Note: every value here is a machine-learned estimate of the named method's result; none was calculated or measured. Some random noise has been added.

Method: surrogate r2SCAN+rVV10; property: work of separation; structure: a layer of Os(0001) on a substrate of GeO2(110) (rutile structure) with 1.4e14 atoms/cm² of C sandwiched between them (remark: this method failed a lab check: a work of adhesion's change between two substrates); value: 1.64 J/m².
For a substitutional Be atom at the interface of PtIn2 (relaxed from COD 9009697) on Si(001) (remark: an idealized interface), we find the surrogate r2SCAN segregation energy (best interface site versus semiconductor bulk, negative values favour pile-up) to be -1.80 eV.
Estimated relaxed film-substrate work of separation for the Au(111)/Ti-ended aluminium diboride-type TiB2(0001) interface with Mg at a dose of 9.0e14 cm^-2 (remark: not checked against measurements) (surrogate r2SCAN): 3.0 J/m².
Result for a substitutional Li atom in the first coordination shell of an interstitial W atom in Ge (Fd-3m), surrogate HSE06 level, complex binding energy (sum of the two neutral formation energies minus that of the neutral pair): about 2.1 eV.
For the vacancy-dopant cluster In2V in germanium after capturing one Hf atom in an interstitial position (remark: all defects neutral), the stepwise interstitial binding energy at the surrogate HSE06 level of theory is 2.35 eV.
Q: What is the surrogate r2SCAN interface segregation energy for interstitial Cl at the buried interface of LaZn5 (relaxed from COD 2233312)-covered Ge(001) (remark: an idealized interface)? A: about -3.4 eV.
Checked the surrogate r2SCAN segregation energy per dopant atom for the vanadium interstitial at the buried interface of NiGe (MnP type)-covered Si(001) (remark: an idealized interface) and got -1.97 eV.
With the surrogate HSE06 functional, the trapping energy (energy released when the neutral cluster binds one more neutral interstitial) for a single Mo interstitial added to the BV complex in Si (Fd-3m) works out to about 3.9 eV.
Within the surrogate r2SCAN approximation, the work of separation (relaxed separated slabs minus the joined interface, per unit area, with the impurity on its preferred side) for RuO2(110) (rutile structure) covered first with 11.9 atoms of H per square nanometre and then with Ru(0001) (remark: not checked against measurements) takes the value 0.9 J/m2.
The segregation energy (energy change on moving the dopant from inside the semiconductor to its most stable interface site) for Te on a host lattice site at the interface between HfGa3 and Si(110) (remark: an idealized interface), according to surrogate r2SCAN, is -2.29 eV.
The surrogate HSE06 result for the binding energy (drop in energy from two distant neutral defects to one neutral pair) of SiGe (F-43m) with interstitial Li sitting right next to Al at an interstitial site is 0.81 eV.
At the surrogate r2SCAN+rVV10 level, the relaxed separation work for the Tl(0001)-on-Zr-ended Zr2SnC(0001) (211 MAX structure) interface carrying a sheet density of 1.0e15 H atoms per cm² (remark: this method has passed no lab check, and failed one on pairs that react) is 0.57 J/m².
Checked the surrogate HSE06 pair stabilization energy (energy saved by combining two neutral defects into a neutral complex) for the nearest-neighbour pair of Ag occupying one Si site and the Sn-on-Ge substitution in SiGe (F-43m) and got -0.1 eV.
With exchange and correlation described by surrogate r2SCAN, the interfacial work of separation (both surfaces relaxed, impurity retained by the one that binds it more strongly) for Cu(111) on corundum-type In2O3(01-12) with an amount of B equivalent to 0.67 ML trapped beneath the film (remark: not checked against measurements) is 2.1 J/m2.
Turning to a single Ni interstitial immediately neighbouring Mg at a site normally held by Si in SiGe, the surrogate HSE06 complex binding energy (sum of the two neutral formation energies minus that of the neutral pair) amounts to 1.6 eV.
With surrogate HSE06, the neutral-pair binding energy for the Ta interstitial in the first coordination shell of a single H atom replacing O in wurtzite BeO is 2.3 eV.
The pair stabilization energy (energy saved by combining two neutral defects into a neutral complex) obtained with surrogate HSE06 for the Sc interstitial paired with an empty O lattice site at nearest-neighbour distance in bixbyite In2O3 is about 0.1 eV.
The surrogate HSE06 functional places the binding energy (neutral pair relative to its separate neutral parts, positive if bound) for C occupying one O site paired with interstitial Sc at nearest-neighbour distance in ZrO2 (P21/c) at about 4.7 eV.
